Surrogate-model predictions

formula & functional & remark & work of separation [J/m²] \\
\hline
Ru$_5$Si$_3$(110) (Pbam) grown on Sr$_2$PdO$_3$(001) (Immm) & ML-predicted r²SCAN+rVV10 & this method failed a lab check: work of separation & 1.6 \\
SrGa$_4$(103) (I4/mmm) grown on BeO$_2$H$_2$(001) (P2$_1$2$_1$2$_1$) & ML-predicted r²SCAN+rVV10 & this method failed a lab check: work of separation & 0.5 \\
SrNbO$_3$(010) (Pnma) grown on PtGe(001) (Pnma) & ML-predicted r²SCAN+rVV10 & - & 1.7 \\
HgF$_2$(111) (Fm-3m) grown on BaI$_2$(001) (Pnma) & ML-predicted r²SCAN+rVV10 & - & 0.8 \\
P-3m1 Mg3Sb2(0001) on R-3m Ba2NF(10-14) & ML-predicted r²SCAN+rVV10 & - & 1.3 \\
P63/mmc Re(10-11) on I4/mmm Bi2O2Se(112) & ML-predicted r²SCAN+rVV10 & this method failed a lab check: work of separation & 2.2 \\
Pnma IrGe(001) on P63/mmc MoSe2(0001) & ML-predicted r²SCAN+rVV10 & this method failed a lab check: work of separation & 0.6 \\
Ti$_5$Se$_4$(110) (I4/m) grown on AgScO$_2$(0001) (R-3m) & ML-predicted r²SCAN+rVV10 & this method failed a lab check: work of separation & 1.1 \\
Fm-3m HgPo(110) on P3m1 CuScS2(11-20) & ML-predicted r²SCAN+rVV10 & this method failed a lab check: work of separation & 0.7 \\
Pa(101) (I4/mmm) grown on YSb(100) (Fm-3m) & ML-predicted r²SCAN+rVV10 & - & 2 \\
InGaO$_3$(11-20) (P6$_3$/mmc) grown on BaZnO$_2$(01-12) (P3$_1$21) & ML-predicted r²SCAN+rVV10 & - & 1.8 \\
Pm-3m Sr3SnO(110) on I4/m Nb5Te4(100) & ML-predicted r²SCAN+rVV10 & - & 0.5 \\
MoSi$_2$(001) (I4/mmm) grown on SrTe(100) (Fm-3m) & ML-predicted r²SCAN+rVV10 & this method failed a lab check: work of separation & 0.7 \\
P6/mmm NbB2(10-11) on Fm-3m ScS(100) & ML-predicted r²SCAN+rVV10 & - & 1.6 \\
Pb(001) on N-ended Ta2N(0001) (ε-Fe2N structure) & ML-predicted r²SCAN+rVV10 & this method has passed no lab check, and failed one on pairs that react & 0.8 \\
AuSn$_4$(001) (Ccce) grown on C(0001) (P6$_3$/mmc) & ML-predicted r²SCAN+rVV10 & - & 0.3 \\